Approximate values from a learned model for real and hypothetical materials.

CsRbScC4N7 [I4122] / ML-DFT-r2SCAN / E<sub>f</sub>: -0.6 eV/atom
ScRh<sub>3</sub>Zn<sub>2</sub> [P-3m1, No. 164] / ML-DFT-r2SCAN / E<sub>f</sub>: -0.7 eV/atom